Predictions of a model fitted to DFT for materials that may not exist.

Sn4SBr6 (C2/m) by ML-r²SCAN+rVV10 -> electron effective mass 0.53 m₀
rhombohedral Li₆NaRb₂P₃Se₁₂ (R3c) by ML-r²SCAN -> electron effective mass 0.78 m₀
K3LuF6 (P21/c) by ML-r²SCAN -> electron effective mass 0.57 m₀
monoclinic Fe₂In₃Lu₃Li₂O₁₃ (P2₁), carriers: electrons by ML-HSE06 with spin-orbit coupling where it matters, over all directions -> electron effective mass 9.1 m₀
orthorhombic GaAuSiO₅ (Pnnm) by ML-HSE06 with spin-orbit coupling where it matters, over all directions -> electron effective mass 2.00 m₀
SrMg(SO4)2 (R-3) by ML-r²SCAN -> electron effective mass 0.51 m₀
orthorhombic Rb₃As₂PSe₁₈ (Cmc2₁) by ML-r²SCAN+rVV10 -> electron effective mass 1.19 m₀
AcY3Cr4O12 (P21/c) by ML-r²SCAN+U -> electron effective mass 2.48 m₀
orthorhombic Rh₂CoSeS₃ (Imm2) by ML-r²SCAN -> electron effective mass 0.96 m₀
hexagonal Pb₃BaO₄ (P6̄2c) by ML-r²SCAN, over all directions -> electron effective mass 0.48 m₀
orthorhombic Au₂₆BeC₃₀S₆N₆ (Cmcm) by ML-r²SCAN+rVV10 -> electron effective mass 0.42 m₀
trigonal Sn₄Se₃S₅ (P3m1) by ML-r²SCAN+rVV10 -> electron effective mass 0.41 m₀